Estimates from a network trained on simulations (not first-principles results).

crystal, functional, remark, work of separation [J/m²]
"hexagonal V2AlC(10-10)/orthorhombic Ag2GeS3(110) interface, fit 3", ML-r2SCAN+rVV10, this method failed a lab check, 1.53